Surrogate-model predictions

orthorhombic ZrPtGe(001) on top of hexagonal PtSb(10-11)
functional: ML-estimated r2SCAN+rVV10
separation work: 2.88 J/m²

hexagonal HfB₂(0001) on top of γ′-Cu₃Al(100)
functional: ML-estimated r2SCAN+rVV10
separation work: 4.24 J/m²

hexagonal CdS(0001)A on top of tetragonal TlInSe₂(100)
functional: ML-estimated r2SCAN+rVV10
separation work: 0.56 J/m²

tetragonal Mo₅Si₃(110) on top of hexagonal Zn(0001)
functional: ML-estimated r2SCAN+rVV10
separation work: 2.78 J/m²

Tl(0001) deposited on Mo-terminated MoB₂(0001)
functional: ML-estimated r2SCAN+rVV10
remark: this method has passed no lab check, and failed one on pairs that react
ideal work of separation (W_sep): 2.24 J/m²

B2 TbMg(110) on top of trigonal SrMg₂N₂(0001)
functional: ML-estimated r2SCAN+rVV10
remark: this method failed a lab check: work of separation
separation work: 1.23 J/m²

α-W(110) on top of cubic Pr₂O₃(110)
functional: ML-estimated r2SCAN+rVV10
remark: this method failed a lab check: work of separation
separation work: 1.89 J/m²

cubic SrN₂O₆(100) on top of chalcopyrite CaGeN₂(001)
functional: ML-estimated r2SCAN+rVV10
separation work: 1.13 J/m²

cubic Rb₂Se(111) on top of cubic Ca₃BiN(110)
functional: ML-estimated r2SCAN+rVV10
separation work: 0.51 J/m²

cubic NbN(100) on top of hexagonal LaSeF(10-12)
functional: ML-estimated r2SCAN+rVV10
remark: this method failed a lab check: work of separation
separation work: 1.11 J/m²

tetragonal W₅Si₃(110) on top of tetragonal CuAl₂(110)
functional: ML-estimated r2SCAN+rVV10
separation work: 3.45 J/m²

cubic VN(100) on top of monoclinic ZrO₂(110)
functional: ML-estimated r2SCAN+rVV10
remark: this method failed a lab check: work of separation
separation work: 1.43 J/m²